Rh6Zn4Mg5Ca21 [I-4m2]
functional: ML-r2SCAN
mean ε2 over 800–2500 nm (interband only, no Drude term): 40.3

Rh6WZn [P-6m2]
functional: ML-r2SCAN
single-crystal elastic constant C13: 172 GPa

SnIn4Zn3Sr2 [P-4m2]
functional: ML-r2SCAN
DOS at the Fermi level: 0.277 per eV per atom

Na6Zn2O7 [P21/c]
functional: ML-r²SCAN+U shifted to the HSE06 gap
optical constant n at 589 nm: 1.72

Eu2RbCsSb2 [P4mm]
functional: ML-r²SCAN+rVV10
phonon free energy at 298 K: -88 meV atom⁻¹

Ca2NiAl3 [Cm]
functional: ML-r2SCAN
bulk modulus (K): 57 GPa

Ho4BiSb2Se [P2/m]
functional: ML-r²SCAN+rVV10
resistivity scaling figure of merit ρλ for the best axis: 28.7 ×10⁻¹⁶ Ω m²

BiSn4Zn4Na4Sb3 [P2_1]
functional: ML-r2SCAN
phonon free energy at 600 K: -221 meV atom⁻¹

RbK6TaO6 [R-3m]
functional: ML-r²SCAN shifted to the HSE06 gap
long-wavelength Δn: 0.0166

NpLiCsS3 [Cmcm]
functional: ML-r²SCAN+rVV10 shifted to the HSE06 gap
refractive index along the c axis at 589 nm: 2.47

CoNaF4 [P2_1/c]
functional: ML-r²SCAN+U
mass per unit volume: 3.50 g/cm3

CuYSrSe2S [Cmcm]
functional: ML-r2SCAN
conduction-band polaron binding energy: 42 meV

TlKCl4 [I4_1/a]
functional: ML-r²SCAN+rVV10
single-crystal elastic constant C13: 14 GPa

Mn4Gd2Sm6Sr5O21 [R-3m]
functional: ML-r²SCAN+U
conduction-band effective mass parallel to the ab plane: 0.80 m0

Rh6Pd9Mn3Zr4Y3La6 [P3m1]
functional: ML-r2SCAN
Young's modulus E: 87 GPa

Ru2Nb4C [Fd-3m]
functional: ML-r2SCAN
wavelength at the reflectance minimum: 498 nm